ML-r²SCAN+rVV10 predicts that triclinic BiSi<sub>2</sub>S<sub>4</sub> (space group P1) has a m<sub>h</sub>* of 1.37 m_0. ML-r²SCAN+rVV10 predicts that rhombohedral CdIn<sub>2</sub>Cl<sub>6</sub> (space group R3) has a m<sub>h</sub>* of 2.07 m_0. ML-r²SCAN+U predicts that CsKLaFeO4 (space group P21/c) has a m<sub>h</sub>* of 12.4 m_0. ML-r2SCAN gives cubic Cs<sub>2</sub>RbRhF<sub>6</sub> (space group Fm-3m) a m<sub>h</sub>* of 35 m_0. ML-r2SCAN gives orthorhombic SrAl<sub>2</sub>Se<sub>6</sub> (space group Cmce) a m<sub>h</sub>* of 0.82 m_0. ML-r²SCAN+rVV10 predicts that tetragonal Ba<sub>17</sub>In<sub>7</sub>GeCl<sub>7</sub>O<sub>22</sub> (space group P4/nmm) has a m<sub>h</sub>* of 0.85 m_0. ML-r²SCAN+rVV10 gives monoclinic C<sub>11</sub>H<sub>14</sub>N<sub>2</sub>O<sub>4</sub> (space group P2<sub>1</sub>) a m<sub>h</sub>* of 9.4 m_0. ML-r²SCAN+U+rVV10 predicts that hexagonal Rb<sub>3</sub>V<sub>2</sub>Br<sub>9</sub> (space group P6<sub>3</sub>/mmc) has a m<sub>h</sub>* of 4.2 m_0. ML-r²SCAN+rVV10 predicts that monoclinic Na<sub>6</sub>Sc<sub>3</sub>Tl<sub>2</sub>InSe<sub>12</sub> (space group P2) has a m<sub>h</sub>* of 1.00 m_0. ML-r²SCAN+rVV10 predicts that triclinic Te<sub>8</sub>H<sub>11</sub>ClO<sub>7</sub> (space group P-1) has a m<sub>h</sub>* of 1.33 m_0. ML-r²SCAN+rVV10 gives triclinic TlCd<sub>21</sub>SbSe<sub>14</sub>Cl<sub>20</sub> (space group P1) a m<sub>h</sub>* of 3.13 m_0. ML-r2SCAN gives tetragonal Mg<sub>6</sub>Cd<sub>4</sub>Sn<sub>5</sub>Se<sub>20</sub> (space group I-4) a m<sub>h</sub>* of 1.86 m_0. ML-r2SCAN predicts that Cs2VOF5 (space group I4mm) has a m<sub>h</sub>* of 18.7 m_0. ML-r²SCAN+rVV10 predicts that C28H28CuN14 (space group P-1) has a m<sub>h</sub>* of 17.0 m_0. ML-r²SCAN+rVV10 gives C18H10Cl2O2S2 (space group P-1) a m<sub>h</sub>* of 5.9 m_0. ML-r²SCAN+rVV10 gives triclinic Sr<sub>6</sub>TeSe<sub>2</sub>O<sub>3</sub> (space group P1) a m<sub>h</sub>* of 1.07 m_0.